| Formula | Space group | System | Theory | Remark | Energy of defect formation with the Fermi level at the gap centre [eV] |
|---|---|---|---|---|---|
| CdZnTe2 | I-42d | missing Zn atom, in the growth regime where the defect forms most readily | ML-r2SCAN+rVV10 with HSE06 band edges | further charges may be stable | 0.66 |
| PZT 25/75 | I4mm | Al at the Ti position, in the growth regime where the defect forms most readily | ML-r2SCAN with HSE06 band edges | further charges may be stable | -0.03 |